# Surrogate-model predictions

formula & space group & method & birefringence \\
\hline
CuSrGe4O10 & P4/ncc & ML-r2SCAN and HSE06 & 0.03 \\
CrRb2O4 & Pnma & ML-HSE06 hybrid DFT & 0.01 \\
V3Fe2Cu2PO14 & P2/c & ML-r2SCAN+U and HSE06 & 0.24 \\
Ta2Ba2O7 & P-1 & ML-HSE06 hybrid DFT & 0.07 \\
Co2AgO4 & Pmmn & ML-HSE06 hybrid DFT & 0.59 \\
Mg4Se3S & Pmn21 & ML-r2SCAN and r2SCAN+rVV10 & 0.02 \\
GaNiIn3S7 & P63 & ML-HSE06 hybrid DFT & 0.04 \\
Cr9NiCa10O40 & P-3m1 & ML-HSE06, on the structure from r2SCAN+U, of the electrons alone, at long wavelengths & 0.04 \\
Al2MoO6 & P-31m & ML-r2SCAN meta-GGA & 0.08 \\
ordered ScI1.5Cl1.5 & P-3m1 & ML-r2SCAN and r2SCAN+rVV10 & 0.29 \\
TiMgF5 & C2/c & ML-HSE06 hybrid DFT & 0.02 \\
PuRb3F6 & P21/c & ML-HSE06 hybrid DFT & 0.01 \\
W24N47Cl & C2 & ML-HSE06 hybrid DFT & 0.07 \\
HgCd4Se5 & R3m & ML-r2SCAN, of the electrons alone, at long wavelengths & 0.04 \\
PuCdCsS3 & Cmcm & ML-HSE06 hybrid DFT & 0.32 \\
ordered Na1.5Li0.5PdN4 & Pm & ML-HSE06, of the electrons alone, at long wavelengths & 0.90 \\
V2HfSrO8 & P21/c & ML-r2SCAN meta-GGA & 0.09 \\
YCa4O4N & I4/m & ML-r2SCAN and HSE06 & 0.02 \\
Au2MgCeCl4F12 & P-1 & ML-HSE06 hybrid DFT & 0.50 \\
CdAl2Se4 & I-4 & ML-r2SCAN meta-GGA & 0.02 \\
ordered ZnTe0.875S0.125 & F-43m & ML-HSE06 hybrid DFT & 0.00 \\
W7Nd7O30 & R-3 & ML-PBEsol+U & 0.15 \\
C18Cs12N6O4Zn & C2 & ML-HSE06 hybrid DFT & 0.03 \\
MgSiO3 & R32 & ML-HSE06 hybrid DFT & 0.01 \\